Values estimated by a neural network for possibly hypothetical materials

With ML-r²SCAN, we obtain for Ca6LaZn2 (C2/m) a predicted E_gap of 0.00 eV.
With ML-r²SCAN+rVV10, we obtain for the (102) surface plane of Sr3GePd3PtC (No. 123) a WF of 3.03 eV.
Calculations on the (010) surface plane of CrMoO6 (No. 7) with ML-r²SCAN yield an ionization potential of 8.54 eV.
With an ML model of the study of a defect (r²SCAN, against HSE06's band edges), we obtain for interstitial Al in Sr9Sn3O2 (P-3m1) (remark: further charges may be stable) a defect formation energy at mid-gap under the most favorable growth conditions of 2.66 eV.